Estimates, from a fitted model

# ML-estimated thermal conductivity [W/(m K)]; ML-estimated bulk modulus [GPa]; ML-estimated formation energy [eV/at.]; ML-estimated Young's modulus [GPa]; ML-estimated melting temperature [K]
Zn₃Fe₄As₆O₂₄: 4.2 93 -1.58 120 1233
In₂AgSbSe₂S₃: 0.60 37.1 -0.47 44 953
Al₂Ni₀.₄Pt₀.₆: 70 131 -0.71 120 1512
Mg₂Ge₀.₇₇Si₀.₂₃: 3.9 54 -0.34 110 1346
HfRhSb: 10 146 -1.03 180 2031
CsVZr: 5.8 17.5 0.09 23 1028
K₃Sb₂I₉: 0.34 12.6 -0.88 16 772
RbCr2I7: 0.62 13.9 -0.78 19 744
LaLiSn: 2.2 48.6 -0.73 76 1436
K₂ScCuF₇: 2.0 52 -3.24 72 1211
Rb₂LiTiCl₆: 0.74 20.2 -2.14 27 815
EuBaSb: 1.1 28.3 -1.10 44 1622
Rh₃Al₄: 45 177 -0.97 230 1810
CaSnTe4Se2: 2.4 29.8 -0.64 36 884
NbNiAs: 5.0 182 -0.59 200 1673
Li₉InSe₆: 2.5 34.6 -1.30 50 1273
TlBiO₂: 1.9 27.7 -1.04 39 960
La2SiIr: 2.3 75 -0.83 62 1601
SrNa₂SnO₄: 3.8 87 -2.26 130 1830
TbGaSe₂O: 1.7 72 -2.03 80 1384
InSbSe2O: 1.0 41.2 -0.80 49 976
Cs₃GaBP₃: 1.2 18.7 -0.51 23 1016
Lu₂Si₂Se₇: 1.8 43.6 -1.21 54 1431
Rb₂TiO₃: 1.5 47.4 -2.65 55 1269